Approximate values from a learned model for materials that may not exist

[ML-r2SCAN+rVV10] orthorhombic Sr3SnO [Imma]: mean interband ε2 from 800 to 2500 nm = 7
[ML-r²SCAN] orthorhombic Ba2AlGe3 [Pmm2]: mean interband ε2 from 800 to 2500 nm = 19
[ML-r²SCAN] rhombohedral CaMgZn5Pt3W [R-3m]: mean interband ε2 from 800 to 2500 nm = 34
[ML-r²SCAN] rhombohedral LaYAsS [R3m]: mean interband ε2 from 800 to 2500 nm = 1
[ML-r²SCAN] orthorhombic Mn7Sn2Bi4Pd7Se4 [Pmm2]: mean interband ε2 from 800 to 2500 nm = 23
[ML-r²SCAN] rhombohedral LaHfB4P4 [R3]: mean interband ε2 from 800 to 2500 nm = 10
[ML-r²SCAN] orthorhombic BaPd6Ag6 [Immm]: mean interband ε2 from 800 to 2500 nm = 32
[ML-r²SCAN] tetragonal MgAuGa5 [P4/mmm]: mean interband ε2 from 800 to 2500 nm = 67
[ML-r²SCAN] Ag3SbO4 [P-43n]: mean interband ε2 from 800 to 2500 nm = 1
[ML-r²SCAN] tetragonal W10GeAl5 [I422]: mean interband ε2 from 800 to 2500 nm = 48
[ML-r²SCAN] NbTiRu [Imma]: mean interband ε2 from 800 to 2500 nm = 43
[ML-r²SCAN] tetragonal ScCo7CuSi6Ge8 [P4/nmm]: mean interband ε2 from 800 to 2500 nm = 22
[ML-r²SCAN] cubic MgWCr2 [Fm-3m]: mean interband ε2 from 800 to 2500 nm = 26
[ML-r²SCAN] BaHf2Co4 [Immm]: mean interband ε2 from 800 to 2500 nm = 30
[ML-r²SCAN] monoclinic Mo8RuZn [C2/m]: mean interband ε2 from 800 to 2500 nm = 70
[ML-r²SCAN] tetragonal HfIrAuSi [I-4m2]: mean interband ε2 from 800 to 2500 nm = 24